{"formula": "MgLa2S4", "sg": "P2/m", "case": "at 300 K", "xc": "ML-r2SCAN+rVV10", "phonon thermal conductivity for a grain size of 100 nm [W/m·K]": 1.6}
{"formula": "RhSF", "sg": "Cmce", "case": "at 300 K", "xc": "ML-r2SCAN+rVV10", "phonon thermal conductivity for a grain size of 100 nm [W/m·K]": 12}
{"formula": "Mg2FeTaO6", "sg": "R3", "case": "at a temperature of 300 K", "xc": "ML-r2SCAN+U", "phonon thermal conductivity for a grain size of 100 nm [W/m·K]": 5}
{"formula": "AsOCl", "sg": "Pnma", "case": "at a temperature of 300 K", "xc": "ML-r2SCAN+rVV10", "phonon thermal conductivity for a grain size of 100 nm [W/m·K]": 1.8}
{"formula": "MgAl2Se2S2", "sg": "R-3m", "case": "at 300 K", "xc": "ML-r2SCAN+rVV10", "phonon thermal conductivity for a grain size of 100 nm [W/m·K]": 9}
{"formula": "IrSeF", "sg": "C2/m", "case": "at a temperature of 300 K", "xc": "ML-r2SCAN+rVV10", "phonon thermal conductivity for a grain size of 100 nm [W/m·K]": 11}
{"formula": "B2TeF4", "sg": "R-3m", "case": "at a temperature of 300 K", "xc": "ML-r2SCAN meta-GGA", "phonon thermal conductivity for a grain size of 100 nm [W/m·K]": 2.0}
{"formula": "C9H11N3O2", "sg": "P-1", "case": "at a temperature of 300 K", "xc": "ML-r2SCAN+rVV10", "phonon thermal conductivity for a grain size of 100 nm [W/m·K]": 1.9}
{"formula": "Be2Sn2As3P", "sg": "C2", "case": "at 300 K", "xc": "ML-r2SCAN meta-GGA", "phonon thermal conductivity for a grain size of 100 nm [W/m·K]": 8}
{"formula": "NaLa2NS2", "sg": "P-3m1", "case": "at a temperature of 300 K", "xc": "ML-r2SCAN meta-GGA", "phonon thermal conductivity for a grain size of 100 nm [W/m·K]": 2.4}
{"formula": "Ba6InRu2O12", "sg": "C2/m", "case": "at a temperature of 300 K", "xc": "ML-r2SCAN meta-GGA", "phonon thermal conductivity for a grain size of 100 nm [W/m·K]": 2.2}
{"formula": "Nd(OH)2I", "sg": "Pnma", "case": "at a temperature of 300 K", "xc": "ML-r2SCAN meta-GGA", "phonon thermal conductivity for a grain size of 100 nm [W/m·K]": 2.2}